Calculated results with some random noise added

| crystal | space group | case | functional | remark | result |
|---|---|---|---|---|---|
| TiN | Fm-3m | vacancy-assisted Au on Ti sites (with V_Ti), rock-salt | approximate r2SCAN | - | migration barrier (in all three dimensions) 3.57 eV |
| Ga2O3 | C2/m | F(i)^-1, β-phase | approximate r2SCAN | - | hopping barrier for long-range diffusion (along [0 1 0]) 0.57 eV |
| WS2 | P63/mmc | interstitial Ca diffusion, bulk 2H, charge +2 | approximate r2SCAN | r2SCAN's barrier changed by -0.29 eV from the smaller supercell to the larger, so it may not be converged in the cell's size | migration energy (within the (0 0 1) plane) 1.36 eV |
| ZnS | F-43m | Al migration by the interstitial mechanism, zinc-blende, charge +1 | approximate r2SCAN | - | kinetic barrier to long-range diffusion (in all three dimensions) 1.06 eV |
| fcc Al | - | In_Al-V_Al pair | approximate r2SCAN | - | kinetic barrier to long-range diffusion (in all three dimensions) 0.51 eV |
| monoclinic ZrO2 | - | +3 state of Cr(i), unpaired electrons: 3 | approximate HSE06 | - | energy barrier for diffusion (excluding formation) (along [1 0 1]) 1.9 eV |
| β-Si3N4 | - | S in interstitial configuration [0] | approximate r2SCAN | - | diffusion barrier (along [0 0 1]) 0.62 eV |